Neural-network predictions for real and hypothetical materials.

Compound	Symmetry	Functional	Electron Fröhlich parameter α_e
Sr3Ti2Ge4O15	Cm, monoclinic	ML-r²SCAN	5
LaYTe3	P-4m2, tetragonal	ML-r²SCAN	0.9
ZrPdIn	F-43m, cubic	ML-r²SCAN	0.27
Ca4RhNbO8	Cmmm, orthorhombic	ML-r²SCAN	2.4
ordered Sr1.5Ca1.5AcAsCCl2	P-1, triclinic	ML-r²SCAN	1.9
KAlP2S6	Fdd2, orthorhombic	ML-r2SCAN+rVV10 and r2SCAN	2.0
luzonite-type In0.25Ga0.75N	-	ML-r²SCAN	0.30
CuCd2GaTe4	I-42m, tetragonal	ML-r²SCAN	0.16